# Properties predicted by machine learning for possibly hypothetical materials (not first-principles results)

With ML-r²SCAN+rVV10, we obtain for N and O on each other's sites in C14H20N2ScO2As [Cc] (charge: 0) an energy cost of swapping two nearby atoms of 1.28 eV. With ML-r²SCAN+U, we obtain for Co and Ti on each other's sites in yttrium titanium cobalt oxide (Y3Ti3Co4O14) [P21] (charge: 0) an energy cost of swapping two nearby atoms of 0.77 eV. With ML-r²SCAN, we obtain for B and Sc on each other's sites in scandium boride (ScB2) [P6/mmm] (charge: 0) an energy cost of swapping two nearby atoms of 11.46 eV. With ML-r²SCAN+rVV10, we obtain for Ga and Te on each other's sites in beryllium gallium telluride (BeGa2Te2) [P3m1] (charge: 0) an energy cost of swapping two nearby atoms of 1.81 eV. With ML-r²SCAN, we obtain for Al and Zn on each other's sites in intermetallic Hf2Zn2Al [P4/mbm] (charge: 0) an energy cost of swapping two nearby atoms of 0.36 eV. With ML-r²SCAN, we obtain for Nb and Ti on each other's sites in intermetallic Sr16Zr7Ti7Nb2 [Fm-3m] (charge: 0) an energy cost of swapping two nearby atoms of 0.23 eV. Calculations on Co and Ga on each other's sites in intermetallic CoGa2 [Fm-3m] (charge: 0) with ML-r²SCAN yield an energy cost of swapping two nearby atoms of 1.43 eV. With ML-r²SCAN, we obtain for Ga and Rh on each other's sites in intermetallic SrRhGa6 [P4/mmm] (charge: 0) an energy cost of swapping two nearby atoms of 1.13 eV. With ML-r²SCAN, we obtain for Sr and Y on each other's sites in strontium yttrium oxide (Sr7Y2O10) [R-3m] (charge: 0) an energy cost of swapping two nearby atoms of 0.86 eV. With ML-r²SCAN, we obtain for Be and Sc on each other's sites in beryllium scandium nitride (Be3ScN3) [R-3] (charge: 0) an energy cost of swapping two nearby atoms of 3.02 eV. Calculations on F and Ni on each other's sites in calcium nickel fluoride (CaNiF5) [C2/c] (charge: 0) with ML-r²SCAN yield an energy cost of swapping two nearby atoms of 5.14 eV. With ML-r²SCAN, we obtain for Rh and Ir on each other's sites in IrPtRh2O7 [Fddd] (charge: 0) an energy cost of swapping two nearby atoms of 0.00 eV. Calculations on Tc and Sc on each other's sites in intermetallic Sc8TcCu2 [I4/mmm] (charge: 0) with ML-r²SCAN yield an energy cost of swapping two nearby atoms of 1.52 eV. With ML-r²SCAN, we obtain for Co and Ge on each other's sites in uranium cobalt germanide (U2Co3Ge) [P63/mmc] (charge: 0) an energy cost of swapping two nearby atoms of 1.70 eV. With ML-r²SCAN, we obtain for Fe and Pt on each other's sites in Ca4Fe18Pd3Pt3 [C2/m] (charge: 0) an energy cost of swapping two nearby atoms of 0.06 eV. Calculations on Ag and V on each other's sites in rubidium silver vanadium sulfide (Rb2AgVS4) [Fddd] (charge: 0) with ML-r²SCAN+rVV10 yield an energy cost of swapping two nearby atoms of 2.54 eV.